Surrogate-model predictions

rhombohedral LaAlO3 (R-3c), Cu on La's site next to Mn on Al's site / ML-predicted HSE06 / binding energy of the pair in charge state -1: 0.82 eV
HfZrO4 (Pc), Be_Hf-Fe_i complex, an ordered alloy / ML-predicted HSE06 / reaction energy gain for Be_Hf(-2) + Fe_i(+1) → Be_Hf–Fe_i(-1): 1.55 eV
3C-SiC, N at a site normally held by Si directly beside substitutional Nb on the C site / ML-HSE06 / complex binding energy, N_Si(0) + Nb_C(+1) + e⁻ → N_Si–Nb_C(0): 2.29 eV
germanium, 1NN complex of a single Be atom replacing Ge with the Sn-on-Ge substitution / estimated HSE06 / stabilization energy of the pair in Be_Ge(-2) + Sn_Ge(0) → Be_Ge–Sn_Ge(-2): 0.01 eV
monoclinic HfO2, Ba_Hf-La_Hf complex / surrogate HSE06 / binding energy of the pair in charge state -3: -0.08 eV
bulk hexagonal BN, first-neighbour pair formed by the Se_N substitutional defect and Si on the B sublattice / ML-HSE06 / charge-conserving binding energy for Se_N(+1) + Si_B(-1) → Se_N–Si_B(0): 2.41 eV
rock-salt MgO, As_Mg-Ni_i complex / estimated HSE06 / association energy for As_Mg(+1) + Ni_i(0) → As_Mg–Ni_i(+1): 1.1 eV
wurtzite AlN, complex of sulfur substituting for nitrogen and an extra, interstitial chlorine atom / estimated HSE06 / binding energy for S_N(+1) + Cl_i(-1) → S_N–Cl_i(0): 0.84 eV
rutile TiO2, first-neighbour pair formed by substitutional Ni on the Ti site and Hf occupying one Ti site / estimated HSE06 / E_B (neutral): -0.03 eV
litharge-type SnO, first-neighbour pair formed by the N-on-O substitution and Cd substituting for Sn / ML-estimated HSE06 / binding energy (positive if they attract) (Cd_Sn(0) + N_O(-1) + h⁺ → Cd_Sn–N_O(0)): 0.34 eV
α-quartz SiO2, substitutional Al on the Si site next to a single Li interstitial / ML-HSE06 / binding energy (positive if they attract) (between neutral defects): 7.39 eV
monoclinic Ga2O3, Ge substituting for Ga as a nearest neighbour of O occupying one Ga site / estimated HSE06 / binding energy associated with Ge_Ga(+1) + O_Ga(0) → Ge_Ga–O_Ga(+1): 0.3 eV
bixbyite Y2O3, nearest-neighbour configuration of the Sn-on-Y substitution and an extra Be atom between lattice sites / ML-HSE06 / binding energy (attraction positive) for Sn_Y(-3) + Be_i(0) → Sn_Y–Be_i(-3): 1.31 eV
wurtzite GaN, Ca on Ga's site next to Hf on Ga's site / ML-estimated HSE06 / energy gain upon Ca_Ga(-1) + Hf_Ga(+1) → Ca_Ga–Hf_Ga(0): 0.57 eV
bixbyite In2O3, S on O's site next to interstitial Cl / estimated HSE06 / binding energy (Fermi level at the conduction band's bottom): 0.24 eV
β-Si3N4, Y_Si-V_Si pair / ML-HSE06 / binding energy at E_F = mid-gap: 0.33 eV
diamond cubic Si, Ag on Si's site next to interstitial Co / estimated HSE06 / binding energy (positive if they attract) (between neutral defects): 1.4 eV
fluorite CeO2, Al_Ce-Sc_Ce pair / ML-predicted HSE06 / charge-conserving binding energy for Al_Ce(-1) + Sc_Ce(-1) → Al_Ce–Sc_Ce(-2): 0.21 eV
α-Al2O3, substitutional Cl on the O site directly beside the Lu-on-Al substitution / ML-estimated HSE06 / neutral-state association energy: 0.53 eV
monoclinic ZrO₂, vanadium interstitial complexed with a vacant oxygen site / ML-HSE06 hybrid DFT / complex binding energy for (Va_O-vanadiumᵢ)⁺¹ formed from Va_O⁰ + vanadiumᵢ⁺¹ (energy released on pairing): 1.3 eV
zinc-blende InP (F-43m), one Be atom in place of a host In atom and one C atom in place of a host P atom side by side / estimated HSE06 / energy lowering upon pairing, Be_In(-1) + C_P(-1) + 3 h⁺ → Be_In–C_P(+1): 0.16 eV
bulk 2H-MoS2, Sc on the Mo site next to Sc in place of one Mo atom / surrogate HSE06 / complex binding energy, Sc_Mo(-2) + Sc_Mo(-2) → Sc_Mo–Sc_Mo(-4): -1.48 eV
zinc-blende GaAs, K_Ga substitutional defect and C at an interstitial site side by side / ML-HSE06 / pair binding energy (K_Ga(-1) + C_i(0) → K_Ga–C_i(-1)): 0.99 eV
tetragonal SrTiO3, beryllium interstitial beside nitrogen in place of one oxygen atom / surrogate HSE06 / binding energy (positive if they attract) (N_O(+4) + Be_i(+2) → N_O–Be_i(+6)): -0.2 eV